# A fitted model's guesses for real and hypothetical materials

Calculations on Y3HgC in Imma with ML-r2SCAN yield a lowest plasmon of 12.5 eV. With ML-r2SCAN, we obtain for ScTi4FeCo2Pt5 in Pmmn a lowest plasmon of 12.8 eV.